Formula & Functional & Grain boundary segregation free energy [eV] \\
\hline
tantalum containing dissolved rhodium at 850 kelvin & ML-DFT (r2SCAN) & -0.59 \\
silver containing dissolved lanthanum at 650 kelvin & ML-DFT (r2SCAN) & -0.92 \\
ruthenium containing dissolved lanthanum at 850 kelvin & ML-DFT (r2SCAN) & -1.58 \\
molybdenum containing dissolved strontium at 700 kelvin & ML-DFT (r2SCAN) & -2.22 \\
Sr in Ru at 500 K & ML-DFT (r2SCAN) & -1.68 \\
platinum containing dissolved tungsten at 550 kelvin & ML-DFT (r2SCAN) & -0.04 \\
Y in Cu at 500 K & ML-DFT (r2SCAN) & -1.46 \\
nickel containing dissolved fluorine at 800 kelvin & ML-DFT (r2SCAN) & -1.42 \\
molybdenum containing dissolved magnesium at 650 kelvin & ML-DFT (r2SCAN) & -0.51 \\
nickel containing dissolved iodine at 600 kelvin & ML-DFT (r2SCAN) & -1.33 \\
platinum containing dissolved phosphorus at 750 kelvin & ML-DFT (r2SCAN) & -1.40 \\
gold containing dissolved nickel at 600 kelvin & ML-DFT (r2SCAN) & -0.17 \\
O in Au at 600 K & ML-DFT (r2SCAN) & -0.37 \\
Mo in Co at 600 K & ML-DFT (r2SCAN) & -0.28 \\
titanium containing dissolved tellurium at 600 kelvin & ML-DFT (r2SCAN) & -0.45 \\
molybdenum containing dissolved cadmium at 550 kelvin & ML-DFT (r2SCAN) & -1.01 \\
H in Mo at 550 K & ML-DFT (r2SCAN) & -0.87 \\
copper containing dissolved cadmium at 450 kelvin & ML-DFT (r2SCAN) & -0.52 \\
aluminum containing dissolved hydrogen at 500 kelvin & ML-DFT (r2SCAN) & -0.20 \\
copper containing dissolved arsenic at 650 kelvin & ML-DFT (r2SCAN) & -0.60 \\
cobalt containing dissolved chlorine at 800 kelvin & ML-DFT (r2SCAN) & -1.22 \\
La in Mo at 800 K & ML-DFT (r2SCAN) & -2.14 \\
copper containing dissolved calcium at 800 kelvin & ML-DFT (r2SCAN) & -1.33 \\
Tc in Au at 900 K & ML-DFT (r2SCAN) & -0.10 \\
silver containing dissolved iodine at 600 kelvin & ML-DFT (r2SCAN) & -0.63 \\
silver containing dissolved bismuth at 700 kelvin & ML-DFT (r2SCAN) & -0.32 \\
nickel containing dissolved carbon at 900 kelvin & ML-DFT (r2SCAN) & -0.79 \\
cobalt containing dissolved technetium at 450 kelvin & ML-DFT (r2SCAN) & -0.25 \\
Mo in Al at 450 K & ML-DFT (r2SCAN) & -0.36 \\
molybdenum containing dissolved antimony at 550 kelvin & ML-DFT (r2SCAN) & -1.15 \\
Br in Cu at 800 K & ML-DFT (r2SCAN) & -1.10 \\
titanium containing dissolved calcium at 750 kelvin & ML-DFT (r2SCAN) & -0.31 \\